tetragonal Ba$_3$MgS$_4$ in #121, antisite Ba on the S sublattice (Ba$_{S}$), in the growth that favours it most by ML-r²SCAN with HSE06 band edges (remark: further charges may be stable) → defect formation energy at the valence band maximum (q = +2) -2.02 eV
orthorhombic Rh$_6$Ag$_5$Ge in #71 by ML-DFT-r2SCAN → ε$_2$ at 0.75 eV excluding the intraband (Drude) term 60
orthorhombic Cs$_7$H$_8$ in #21 by ML-r²SCAN+rVV10 and r²SCAN → polaronic electron mass 1.41 m_e
rhombohedral K$_2$WI$_6$O$_{18}$ in #148 by ML-DFT-r2SCAN → infrared intensity I$_{IR}$ of the strongest IR-active phonon 7403 km/mol
rhombohedral MoTa$_{16}$Cr$_{15}$O$_{88}$ in #160 by ML-r²SCAN+rVV10 → valence band DOS mass 9.8 m_e
triclinic VOF$_2$ in #1 by ML-r²SCAN+U → normalized volume derivative of the magnetic moment, (V/M)(dM/dV) 0.08
rhombohedral La$_4$MgGe$_2$Sn in #166 by ML-DFT-r2SCAN → volume-normalised absorption cross-section of a small spherical particle in water over 400–700 nm 14.6 μm²/μm³
rhombohedral Al$_3$Cu$_3$Mg in #148 by ML-DFT-r2SCAN → Re(ε) at 633 nm 7.5
monoclinic ZnZrTi$_4$ in #12 by ML-DFT-r2SCAN → speed of sound (longitudinal) 5.56 km/s
trigonal FeW$_2$K$_3$F$_9$ in #164 by ML-DFT-r2SCAN → magnon band width 36 meV
tetragonal LaTa$_2$Ti$_2$ in #139 by ML-DFT-r2SCAN → single-crystal elastic constant C44 38.3 GPa
Ir(001) on Ni2Si(101) (Co2Si structure) by ML-r²SCAN+rVV10 (remark: this method failed a lab check) → W$_{adh}$ (upper limit 2 × metal surface energy) 5.0 J/m²
Sc2CoFeO6 in R-3 by ML-r²SCAN+U → electron density-of-states effective mass 7.9 m_e
monoclinic NiGaIn$_3$Ca$_4$ in #12 by ML-DFT-r2SCAN (remark: probably metallic, and in good metals electrons carry most of the heat) → theoretical minimum κ$_L$ 0.532 W/m·K
orthorhombic GaPtGe in #62 by ML-DFT-r2SCAN → ε$_2$ at 1.5 eV excluding the intraband (Drude) term 20.0
trigonal SrSbAsO$_6$ in #149, at 300 K by ML-DFT-r2SCAN → median mean free path of heat-carrying phonons 34.6 nm
rhombohedral Al$_2$Ni$_7$Tb$_3$ in #166 by ML-DFT-r2SCAN (remark: 4f moments left out) → lowest energy among non-FM spin configurations, referenced to FM 1 meV per magnetic atom
monoclinic Al$_2$SiSnIrPd$_{13}$ in #6 by ML-DFT-r2SCAN → theoretical density 11.1 g/cc
hexagonal AuPd$_2$Ti$_3$Sc$_3$ in #189 by ML-DFT-r2SCAN → atomic volume 18.6 Å³/atom
tetragonal AgZnZrHf in #99 by ML-DFT-r2SCAN → wavelength of the reflectance dip 498 nm
Cu8Sn2Ga in C2/m by ML-DFT-r2SCAN → width of the photon-energy range with hyperbolic dispersion 0.000 eV
C16H20O2 in P-1, at 300 K by ML-DFT-r2SCAN → median mean free path of heat-carrying phonons 13.0 nm
tetragonal PtIrNi$_6$ in #123 by ML-DFT-r2SCAN → ε″(633 nm) 26.3
rhombohedral Tl$_5$Na$_3$F$_8$ in #166 by ML-DFT-r2SCAN → basal-plane hole effective mass 0.95 m_e
triclinic Bi$_3$Ag$_3$Ca$_3$K$_3$AsF$_{24}$ in #2 by ML-r²SCAN+SOC → SOC-induced conduction-band spin splitting 0.0 meV
MnHf3S8 in R-3m by ML-DFT-HSE06 → predicted min. direct gap 0.95 eV
monoclinic HfSi$_2$O$_6$ in #4 by ML-DFT-HSE06 → predicted min. direct gap 7.34 eV
YFe4Ge2 in Cmmm by ML-DFT-r2SCAN → minimum Drude plasma frequency over polarization directions 3.85 eV
tetragonal CsAlN$_4$H$_8$ in #85 by ML-r²SCAN+rVV10 shifted to the HSE06 gap → energy at which direct absorption first reaches 1 per micrometre 5.49 eV
hexagonal BiTa$_2$ZrP$_2$ in #194 by ML-DFT-r2SCAN → ε$_2$ at 0.75 eV excluding the intraband (Drude) term 42.4
amorphous Hf$_{0.54}$Al$_{0.36}$Zr$_{0.1}$O$_{1.82}$ by ML-r²SCAN+rVV10 (remark: a learned potential made the glass) → average cation coordination number 5.82
orthorhombic BeMgF$_4$ in #62 by ML-r²SCAN+rVV10 → E(VB) − E(VB−1) 0.000 eV